According to ML-r2SCAN+rVV10, Ga4Sb3As (P-43m) (at 300 K) has an isotopically pure lattice thermal conductivity of 26.0 W/mK.